Estimated by a model fitted to DFT

compound  case  theory  result
polar orthorhombic HfO2  K on Hf's site next to interstitial Hf  ML-predicted HSE06  complex binding energy for total charge -1 1.82 eV
alpha-quartz SiO2  Zn replacing a Si atom beside S in place of one O atom  ML-estimated HSE06  binding energy for S_O(0) + Zn_Si(0) → S_O–Zn_Si(0) 4.07 eV